Ag on the Sn site (Ag<sub>Sn</sub>) in Ag<sub>2</sub>BeSe<sub>4</sub>Sn (I-4) (growth conditions most conducive to defect formation) was studied in ML-r2SCAN+rVV10 with HSE06 band edges (remark: further charges may be stable), where its formation energy (E<sub>F</sub> = E<sub>g</sub>/2) equals 1.68 eV.
A F-on-O substitution (F<sub>O</sub>) in O<sub>4</sub>STe (Cc) was studied in an ML model of the study of a defect (r2SCAN, against HSE06's band edges, with one trapped carrier's self-interaction removed) (remark: further charges may be stable), where its formation energy of the defect with the Fermi level at mid-gap, under growth conditions that favour it equals 0.71 eV.
Within ML-r2SCAN+rVV10 with HSE06 band edges, an interstitial H atom (H<sub>i</sub>) in BeTe<sub>4</sub>Zn<sub>3</sub> (P-43m) (growth conditions most conducive to defect formation) (remark: further charges may be stable) is found to have a formation energy (E<sub>F</sub> = E<sub>g</sub>/2) of 1.63 eV.
Within an ML model of the study of a defect (r2SCAN, against HSE06's band edges), an interstitial H atom (H<sub>i</sub>) in columbite CaNb<sub>2</sub>O<sub>6</sub> (remark: further charges may be stable) is found to have a formation energy of the defect with the Fermi level at mid-gap, under growth conditions that favour it of 0.14 eV.
Within an ML model of the study of a defect (r2SCAN, against HSE06's band edges), an interstitial H atom (H<sub>i</sub>) in Ca<sub>3</sub>OPb (P6<sub>3</sub>/mmc) (remark: further charges may be stable) is found to have a formation energy of the defect with the Fermi level at mid-gap, under growth conditions that favour it of 0.69 eV.
Interstitial Mg in BaMgO2 (R-3m) (in the growth that favours it most) was studied in ML-r2SCAN with HSE06 band edges (remark: further charges may be stable), where its formation energy (E<sub>F</sub> = E<sub>g</sub>/2) equals 0.03 eV.
O vacancy in Sc2O3 (P-421c) (in the growth that favours it most) was studied in ML-r2SCAN with HSE06 band edges (remark: further charges may be stable), where its formation energy (E<sub>F</sub> = E<sub>g</sub>/2) equals -2.22 eV.
Within ML-r2SCAN+rVV10 with HSE06 band edges, a vacancy on the Te sublattice (V<sub>Te</sub>) in AlLi<sub>5</sub>Te<sub>4</sub> (Pmmn) (growth conditions most conducive to defect formation) (remark: further charges may be stable) is found to have a formation energy (E<sub>F</sub> = E<sub>g</sub>/2) of 2.08 eV.
Within ML-r2SCAN with HSE06 band edges, an interstitial Ni atom (Ni<sub>i</sub>) in BaO<sub>9</sub>Ti<sub>4</sub> (Pmmn) (growth conditions most conducive to defect formation) (remark: further charges may be stable) is found to have a formation energy (E<sub>F</sub> = E<sub>g</sub>/2) of -0.68 eV.
A Sn-on-Bi substitution (Sn<sub>Bi</sub>) in Bi<sub>4</sub>Cu<sub>3</sub>La<sub>3</sub> (I-43d) (growth conditions most conducive to defect formation) was studied in ML-r2SCAN+rVV10 with HSE06 band edges (remark: further charges may be stable), where its formation energy (E<sub>F</sub> = E<sub>g</sub>/2) equals 0.23 eV.
Within ML-r2SCAN+rVV10 with HSE06 band edges, F on Se's site in AgAlP2Se6 (R3) (in the growth that favours it most) (remark: further charges may be stable) is found to have a formation energy (E<sub>F</sub> = E<sub>g</sub>/2) of 1.13 eV.
Within ML-r2SCAN+rVV10 with HSE06 band edges, a N-on-Se substitution (N<sub>Se</sub>) in GePdSe<sub>3</sub> (C2/m) (growth conditions most conducive to defect formation) (remark: further charges may be stable) is found to have a formation energy (E<sub>F</sub> = E<sub>g</sub>/2) of 3.10 eV.
Interstitial Na in Ba2GeO4 (Pnma) was studied in an ML model of the study of a defect (r2SCAN, against HSE06's band edges) (remark: further charges may be stable), where its formation energy of the defect with the Fermi level at mid-gap, under growth conditions that favour it equals 0.91 eV.
A Ho-on-Ca substitution (Ho<sub>Ca</sub>) in CaGeO<sub>3</sub> (Pnma) (growth conditions most conducive to defect formation) was studied in ML-r2SCAN with HSE06 band edges (remark: further charges may be stable), where its formation energy (E<sub>F</sub> = E<sub>g</sub>/2) equals -1.02 eV.
An interstitial H atom (H<sub>i</sub>) in BiS<sub>2</sub>SeY (R3m) (growth conditions most conducive to defect formation) was studied in ML-r2SCAN+rVV10 with HSE06 band edges (remark: further charges may be stable), where its formation energy (E<sub>F</sub> = E<sub>g</sub>/2) equals 1.15 eV.
Cl on O's site in LiTaO3 (R3c) (in the growth that favours it most) was studied in ML-r2SCAN with HSE06 band edges (remark: further charges may be stable), where its formation energy (E<sub>F</sub> = E<sub>g</sub>/2) equals 0.53 eV.